Output of a DFT surrogate (not first-principles results):

With ML-r2SCANh, we obtain for Bi2Te3O10 [C2/c] a total (electronic + ionic) dielectric constant of 23.8.
Calculations on SiGe3Te4IrW3 [P-1] with ML-r²SCAN yield a total (electronic + ionic) dielectric constant of 21.2.